Properties predicted by machine learning for known or invented materials.

crystal	symmetry	method	result
Ti2CdTeO6	P21/c	ML-r²SCAN+rVV10	magnetic moment 0.000 μB per atom
CuPt	No. 221	ML-DFT (r2SCAN)	specific heat capacity at constant volume cV (T = 298 K) 0.186 J/g·K
La₂NiSn₈	No. 123	ML-DFT (r2SCAN)	interband part of Im ε(ω) at a photon energy of 1.5 eV 34.8
Rb2Ba3Cu2Sb2S10	C2/m	ML-r²SCAN+rVV10 shifted to the HSE06 gap	static index of refraction (electronic only) 2.38